{"compound": "P-4m2 CdZnTe2(100) [zincblende (110)] on a Pnma CaSnO3(001) substrate", "method": "ML-r2SCAN+rVV10 with HSE06 band edges", "valence band offset E_v(CdZnTe2) − E_v(CaSnO3) [eV]": 2.7}